Estimates, from a fitted model

For each compound: ML-estimated room-temperature thermal conductivity [W m⁻¹ K⁻¹]; ML-estimated T_m [K]; ML-estimated formation enthalpy [eV/at.]; ML-estimated thermal expansion coefficient [ppm/K]
Al3Gd7Ca4O19 = 2.3 2200 -3.64 11
ZnSi0.15Ge0.85As2 = 6.4 1100 -0.22 7.2
Cu5CsTe3 = 0.50 1100 -0.34 26
P4/nmm CeOBiSe2 = 0.8 1500 -1.80 16
Bi2CrO4 = 1.6 1500 -1.61 10
H9OsN7Cl1.6Br0.4 = 1.7 440 -0.05 29
NbLiSe3 = 1.3 1100 -1.00 19
FeSbYb = 3.1 1500 -0.62 14
NaZnSeO = 2.3 1100 -1.34 19
SbCaSeO = 2.6 1200 -1.76 17
Ba3Ga2O5F2 = 2.0 1700 -3.04 13
GaSrCN3 = 2.9 1300 -0.76 13
In3B5O12 = 10 1700 -2.42 7.1
HgBaOF2 = 1.3 1100 -2.50 17
O2P = 5.0 610 -2.17 23
HoGaO3 = 6.7 2100 -3.14 9
tetragonal InBaS2F (P4/mmm, tetragonal) = 1.4 1400 -2.10 15
La0.98Fe0.94Cr0.06O3 = 5.0 2000 -2.86 10
CuKS6 = 1.4 600 -0.39 24
DyNa3As2S8 = 1.1 900 -0.97 22
Mn2Cs4As5 = 1.1 1100 -0.55 25
Au2Ca9O12 = 2.8 2000 -2.66 13
TmPb0.6Sn0.4 = 19 1600 -0.68 15
GaO3Sc = 12 2200 -3.11 8.0
Co2S = 4.1 1300 -0.32 15
RbGaTe2 = 1.2 1000 -0.83 28
Fe5La3O12 = 4.3 1800 -2.56 9
Fe2Cd3Ti3O12 = 3.2 1600 -2.33 7.3
Co12Sr2As7 = 2.0 1400 -0.40 15
PdRb4Cl6 = 0.73 740 -1.81 37
Cu2HfS3 = 1.2 1400 -1.05 10
KHo2LaS5 = 1.2 1800 -2.26 13